Within ML-HSE06 hybrid DFT, Na8H4BrCl3O4 [C2] is found to have an estimated VBM–CBM gap of 5.4 eV.

Zn12Sn7Sb [R-3] was studied in ML-HSE06 hybrid DFT, where its estimated VBM–CBM gap equals 0.0 eV.

Within ML-HSE06 hybrid DFT, Cu2Mn4WTe8 [P-42m] is found to have an estimated VBM–CBM gap of 1.1 eV.

Li2VNi6Au7 [Cmmm] was studied in ML-HSE06 hybrid DFT, where its estimated VBM–CBM gap equals 0.0 eV.

Ho2Te4SO14 [P-1] was studied in ML-HSE06 hybrid DFT (remark: 4f levels left out), where its estimated VBM–CBM gap equals 4.9 eV.

Within ML-HSEsol, Mg8Te7Pb3Se7 [Cc] is found to have an estimated VBM–CBM gap of 1.2 eV.

Within ML-HSE06 hybrid DFT, Y2TlP [R-3m] is found to have an estimated VBM–CBM gap of 0.0 eV.

La4GdHf2ThNO12 [R3] was studied in ML-HSE06 hybrid DFT, where its estimated VBM–CBM gap equals 4.2 eV.

Within ML-PBE0, Ag7Zr6F31 [R-3] is found to have an estimated VBM–CBM gap of 5.7 eV.

Within ML-HSE06 hybrid DFT, Cs2AuICl6 [I4/mmm] is found to have an estimated VBM–CBM gap of 1.5 eV.

Within ML-HSE06 hybrid DFT, Cd4GeSe6 [Cc] is found to have an estimated VBM–CBM gap of 1.6 eV.

Within ML-GW (G0W0@HSE06), MgZrSe3 [C2/m] is found to have an estimated VBM–CBM gap of 1.8 eV.

Sn2Bi2S5 [P-3m1] was studied in ML-HSE06 hybrid DFT, where its estimated VBM–CBM gap equals 0.7 eV.

La3Zn2Sb3O14 [R-3m] was studied in ML-HSE06 hybrid DFT, where its estimated VBM–CBM gap equals 3.9 eV.

Na2Fe3Ag9RuF24 [P4_2/mnm] was studied in ML-GW (G0W0@HSE06), where its estimated VBM–CBM gap equals 3.7 eV.

CrAs4 [P-1] was studied in ML-HSE06 hybrid DFT, where its estimated VBM–CBM gap equals 0.0 eV.

FMgAsO4·6H2O [F-43m] was studied in ML-HSE06 hybrid DFT, where its estimated VBM–CBM gap equals 6.3 eV.

Within ML-HSE06 hybrid DFT, K2Ca4Si8O21 [P-1] is found to have an estimated VBM–CBM gap of 6.4 eV.

Within ML-HSE06 hybrid DFT, LiBaTbS3 [C2/m] (remark: 4f levels left out) is found to have an estimated VBM–CBM gap of 2.4 eV.

Within ML-HSE06 hybrid DFT, Li16HfZnO10 [C2] is found to have an estimated VBM–CBM gap of 1.9 eV.

Cs3Rb9Nb4S16 [P-3] was studied in ML-G0W0 with spin-orbit coupling, where its estimated VBM–CBM gap equals 4.1 eV.

Li2MgCeO4 [C2] was studied in ML-HSE06 hybrid DFT, where its estimated VBM–CBM gap equals 4.1 eV.

Ac4CoHgSe8 [I-4] was studied in ML-HSE06 hybrid DFT, where its estimated VBM–CBM gap equals 2.0 eV.

LaNd2Eu3O9 [P2_1/c] was studied in ML-GW (G0W0@r²SCAN) (remark: 4f levels left out), where its estimated VBM–CBM gap equals 2.9 eV.